These calculated values have been blurred a little, so none is exact

compound	space group	case	functional	remark	result
monoclinic HfO<sub>2</sub>	P2<sub>1</sub>/c	substitutional Nb on the Hf site neighboring substitutional Si on the Hf site	approximate HSE06	-	association energy (Nb<sub>Hf</sub>′ + Si<sub>Hf</sub>′ → (Nb<sub>Hf</sub>-Si<sub>Hf</sub>)′′, positive if bound) 0.31 eV
alpha-Al2O3	R-3c	Cl on O's site next to interstitial O	approximate HSE06	Cl_O–O_i(+5) can rearrange into a lower defect; Cl_O–O_i(+5) has rearranged away from the named sites; Cl_O–O_i(+5) may not be converged; the host may rearrange around O_i(+2)	association energy (Cl<sub>O</sub><sup>•</sup> + O<sub>i</sub><sup>••</sup> + 2 h⁺ → (Cl<sub>O</sub>-O<sub>i</sub>)<sup>•••••</sup>, positive if bound) -0.42 eV